# ML estimates for real and hypothetical materials

Ba<sub>3</sub>Sr<sub>3</sub>Mo<sub>2</sub>N<sub>8</sub> (P-3m1) (evaluated at temperature T = 300 K) was studied in ML-r2SCAN meta-GGA, where its κ<sub>lat</sub> without phonon-isotope scattering equals 1.51 W/m·K. ScSiO<sub>3</sub> (C2/c) (temperature: 300) was studied in ML-r2SCAN meta-GGA, where its κ<sub>L</sub> (avg., isotopically pure, 300 K, r2SCAN-BTE) equals 8.8 W/m·K. Hf<sub>7</sub>SiO<sub>16</sub> (P-4m2) (evaluated at temperature T = 300 K) was studied in ML-r2SCAN meta-GGA, where its κ<sub>lat</sub> without phonon-isotope scattering equals 2.84 W/m·K. Within ML-r2SCAN meta-GGA, RhAs<sub>2</sub>O<sub>6</sub> (C2/m) (temperature: 300) is found to have a κ<sub>L</sub> (avg., isotopically pure, 300 K, r2SCAN-BTE) of 34 W/m·K. Within ML-r2SCAN+rVV10, Rb<sub>2</sub>SnTe<sub>4</sub> (Pnma) is found to have a κ<sub>L</sub> (avg., isotopically pure, 300 K, r2SCAN-BTE) of 0.39 W/m·K. Ga<sub>2</sub>CO (I-42d) (temperature: 300) was studied in ML-r2SCAN meta-GGA, where its κ<sub>L</sub> (avg., isotopically pure, 300 K, r2SCAN-BTE) equals 26.0 W/m·K. C<sub>5</sub>H<sub>11</sub>CuNO<sub>7</sub>S (P2<sub>1</sub>) (evaluated at temperature T = 300 K) was studied in ML-r2SCAN meta-GGA, where its κ<sub>lat</sub> without phonon-isotope scattering equals 1.20 W/m·K. TiWO<sub>5</sub> (P4/n) (evaluated at temperature T = 300 K) was studied in ML-r2SCAN+U, where its κ<sub>lat</sub> without phonon-isotope scattering equals 4.7 W/m·K. Al<sub>2</sub>Se<sub>5</sub> (I4/m) (evaluated at temperature T = 300 K) was studied in ML-r2SCAN+rVV10, where its κ<sub>lat</sub> without phonon-isotope scattering equals 4.2 W/m·K. Zr<sub>2</sub>TiO<sub>6</sub> (Pc) was studied in ML-r2SCAN meta-GGA, where its κ<sub>L</sub> (avg., isotopically pure, 300 K, r2SCAN-BTE) equals 3.7 W/m·K. Within ML-r2SCAN meta-GGA, CaMo2O4 (P-1) (temperature: 300) is found to have a κ<sub>L</sub> (avg., isotopically pure, 300 K, r2SCAN-BTE) of 16.9 W/m·K. Within ML-r2SCAN meta-GGA, LuVIr<sub>2</sub>SbAs (P-4m2) (temperature: 300) is found to have a κ<sub>L</sub> (avg., isotopically pure, 300 K, r2SCAN-BTE) of 8.7 W/m·K. Within ML-r2SCAN+rVV10, Sb<sub>2</sub>O<sub>2</sub>BrF (P-1) (evaluated at temperature T = 300 K) is found to have a κ<sub>lat</sub> without phonon-isotope scattering of 1.29 W/m·K. Within ML-r2SCAN meta-GGA, Ca<sub>2</sub>InGaSe<sub>4</sub> (I-4) is found to have a κ<sub>L</sub> (avg., isotopically pure, 300 K, r2SCAN-BTE) of 0.69 W/m·K. Within ML-r2SCAN meta-GGA, AlSbO4 (P21/c) is found to have a κ<sub>L</sub> (avg., isotopically pure, 300 K, r2SCAN-BTE) of 27.4 W/m·K. Within ML-r2SCAN+rVV10, SrLiI<sub>2</sub>Br (Pnma) (evaluated at temperature T = 300 K) is found to have a κ<sub>lat</sub> without phonon-isotope scattering of 0.58 W/m·K.